Output of a DFT surrogate for possibly hypothetical materials

compound	symmetry	case	method	remark	donor level (+/0) above Ev [eV]
rubidium sulfide (Rb2S2)	P-62m	substitutional O impurity at the S site (O(S))	ML-r2SCAN+rVV10 with HSE06 band edges	further charges may be stable	0.8